Estimated by a model fitted to DFT

{"formula": "m-hafnium oxide", "case": "Sc-P pair (Sc_{Hf}–P_{O})", "xc": "ML-predicted hybrid DFT (HSE06)", "E_bind for P_{O}⁺ + Sc_{Hf}⁻ ⇌ (P_{O}–Sc_{Hf})⁰ (positive if bound) [eV]": 0.59}